Provenance: each value below was estimated by a machine-learned model emulating the named method, and none was calculated or measured. Some random noise has been added.

Surrogate HSE06 puts the pair binding energy for Ru at a site normally held by Si paired with one Al atom in place of a host Ge atom at nearest-neighbour distance in SiGe (F-43m) (remark: all defects neutral) at 0.2 eV.
Modelling Be occupying one Si site at the amorphous Ga2O3/Si3Ge(001) interface (remark: an idealized interface; a learned potential made the glass) with surrogate r2SCAN, one finds that the bulk-to-interface transfer energy (dopant energy at the best interface site minus that in the semiconductor) is -0.4 eV.
Checked the surrogate r2SCAN+rVV10 relaxed work of separation (cost per unit area of detaching the film, with the impurity on the more favourable face) for an interface holding 1/2 ML of Cl between TiN(001) and Ta3N5(110) (pseudobrookite structure) (remark: this method failed its lab check) and got 0.7 J/m².
The surrogate HSE06 prediction for the pair binding strength (energy by which the neutral pair lies below its separate neutral constituents) of a defect pair in germanium with the Mn interstitial next to interstitial Na is 0.9 eV.
Our surrogate HSE06 estimate of the binding energy (energy released when two neutral defects form a neutral pair) for a pair of adjacent defects in Si3N4 comprising the Bi_Si substitutional defect and substitutional P on the Si site is about 1.6 eV.
As for a defect pair in β-Si3N4 with C at a site normally held by N next to substitutional Br on the N site, the complex binding energy (sum of the two neutral formation energies minus that of the neutral pair) with surrogate HSE06 comes out at 5.3 eV.
Checked the surrogate r2SCAN relaxed adhesion energy (work per area to split the interface, minimized over which surface keeps the impurity) for Al3Sc(111) in contact with rutile-type MgF2(110) across an interface containing 2.5e14 F atoms per square centimetre (remark: not checked against measurements) and got about 0.4 J/m2.
Note that the surrogate r2SCAN interface segregation energy (referenced to the dopant inside the semiconductor, negative if the best interface site attracts it) for Mg at a site normally held by Si at an interface site in the Sn/Si(001) stack (remark: an idealized interface) is about -2.4 eV.
If you need the relaxed work of separation (impurity left on the energetically preferred surface) for the interface between Mo(110) and LaScO3(100) (orthorhombic perovskite structure) containing C at a dose of 9.8e14 cm^-2 (remark: this method failed a lab check: a work of adhesion's change between two substrates), surrogate r2SCAN+rVV10 gives 1.05 J/m2.
